Estimated by a model fitted to DFT

Crystal	Symmetry	Case	Functional	Remark	Result
bixbyite In2O3	Ia-3	indium atom occupying an oxygen site next to a Co_i interstitial	ML-estimated HSE06	-	association energy for In_O(+3) + Co_i(+1) → In_O–Co_i(+4) -0.66 eV
monoclinic ZrO2	-	nearest-neighbor pair of a Cu_i interstitial and In in place of one Zr atom	ML-HSE06	shallow levels aren't counted	E(+2/+1) − E_VBM 0.65 eV
HfO2	Pca21	interstitial H atom and one Be atom in an interstitial position on neighbouring sites	surrogate HSE06	-	E_B (neutral) 1.67 eV
Si2N2O	Cmc21	complex of niobium in place of one silicon atom and an extra, interstitial iron atom	surrogate HSE06	-	charge-conserving binding energy for Nb_Si(0) + Fe_i(0) → Nb_Si–Fe_i(0) 0.9 eV
beta-Ga2O3	C2/m	Te at a site normally held by O as a nearest neighbour of one P atom in place of a host Ga atom	ML-estimated HSE06	-	binding energy in the neutral charge state 0.75 eV
zinc-blende CdTe	-	single Zn atom replacing Cd as a nearest neighbour of As at a site normally held by Te	estimated HSE06	shallow levels aren't counted	ε(+1/-1) − E_V 0.26 eV
periclase (MgO)	-	F_i interstitial beside boron in place of one magnesium atom	ML-estimated HSE06	shallow levels aren't counted	(+2/+1) level measured from the valence band maximum 0.35 eV
HfZrO4	Pc	substitutional Mn on the Hf site next to substitutional La on the Hf site, an ordered alloy	ML-predicted HSE06	shallow levels aren't counted	transition level above valence band (-1/-2) 2.05 eV